{"formula": "tetragonal K9NbI3F27", "sg": "I4/mmm, No. 139", "xc": "ML-DFT-r2SCAN", "electron effective mass in the ab plane [m₀]": 6.9}